Approximate values from a learned model for real and hypothetical materials (not calculations)

ML-hybrid DFT (HSE06) run on B1 O3 Sb1 (space group Cc, No. 9), N_O defect (remark: further charges may be stable) finished: (0/-) level relative to the valence band maximum = 1.5 eV
ML-DD-RSH-CAM run on Ca1 Cu1 F1 Se1 (space group P4/nmm, No. 129), V_Cu defect (remark: further charges may be stable) finished: (0/-) level relative to the valence band maximum = 0.1 eV